ML-r2SCAN+rVV10 with HSE06 band edges gives Pbcn BiVO4(010) on Pbca HfO2(001), fit 3 a barrier height for holes going from BiVO4 to HfO2 of 0.41 eV.
ML-r2SCAN+rVV10 with HSE06 band edges gives R-3m CuRhO2(10-14) on P-3m1 Pd3P2S8(0001) a barrier height for holes going from CuRhO2 to Pd3P2S8 of 0.79 eV.
ML-r2SCAN+rVV10 with HSE06 band edges gives Ge2Sb2Te5(0001) on a CuAlS2(101) substrate, fit 3 a barrier height for holes going from Ge2Sb2Te5 to CuAlS2 of 0.94 eV.
ML-r2SCAN+rVV10 with HSE06 band edges predicts that cubic C(100) on a SiC(110) (F-43m) substrate has a barrier height for holes going from C to SiC of 0.70 eV.
ML-r2SCAN+rVV10 with HSE06 band edges predicts that MgCl2(0001) on a GaP(100) substrate has a barrier height for holes going from MgCl2 to GaP of -4.30 eV.
ML-r2SCAN+rVV10 with HSE06 band edges predicts that P-3m1 TiS2(0001) on I4/mcm BaTe2(112) has a barrier height for holes going from TiS2 to BaTe2 of -0.33 eV.
ML-r2SCAN+rVV10 with HSE06 band edges gives BaMg2P2(0001) on a Si3Ge(112) [diamond structure (110)] substrate a barrier height for holes going from BaMg2P2 to Si3Ge of -0.95 eV.
ML-r2SCAN+rVV10 with HSE06 band edges gives As2Te3(001) on a PbSe(100) substrate, fit 2 a barrier height for holes going from As2Te3 to PbSe of -0.20 eV.
ML-r2SCAN+rVV10 with HSE06 band edges predicts that Ag2SiO3(011) on a Bi2Se3(0001) substrate has a barrier height for holes going from Ag2SiO3 to Bi2Se3 of 0.04 eV.
ML-r2SCAN+rVV10 with HSE06 band edges predicts that Cu2HgSiTe4(001) on a RbCaF3(110) substrate has a barrier height for holes going from Cu2HgSiTe4 to RbCaF3 of 5.29 eV.
ML-r2SCAN+rVV10 with HSE06 band edges gives Ba2ZnBi2(010) on a NaH(100) substrate a barrier height for holes going from Ba2ZnBi2 to NaH of 2.93 eV.
ML-r2SCAN+rVV10 with HSE06 band edges gives LiRhO2(0001) on a Si3Ge(112) [diamond structure (110)] substrate, fit 2 a barrier height for holes going from LiRhO2 to Si3Ge of -1.10 eV.
ML-r2SCAN+rVV10 with HSE06 band edges predicts that CaGeN2(110) on an As2Se3(010) substrate has a barrier height for holes going from CaGeN2 to As2Se3 of -0.25 eV.
ML-r2SCAN+rVV10 with HSE06 band edges predicts that LuNiSb(100) on a Cu2CdSiS4(010) substrate has a barrier height for holes going from LuNiSb to Cu2CdSiS4 of 1.74 eV.
ML-r2SCAN+rVV10 with HSE06 band edges gives Ca3SnO(110) on an AlInAs2(100) [zincblende (110)] substrate a barrier height for holes going from Ca3SnO to AlInAs2 of 1.27 eV.
ML-r2SCAN+rVV10 with HSE06 band edges predicts that SiC(110) (F-43m) on a BiSe2(10-1) substrate, fit 2 has a barrier height for holes going from SiC to BiSe2 of -1.08 eV.